# Output of a DFT surrogate (not first-principles results)

formula & symmetry & functional & remark & result \\
\hline
Ba4 Mo1 O12 Ta2 & R3m & ML-DFT (r2SCAN) & - & mean electron effective mass 2.33 m_e \\
a-KGeLaOx (K:Ge:La = 49:43:8) & - & ML-r2SCAN+rVV10 & a learned potential made the glass & formation energy -2.14 eV/atom \\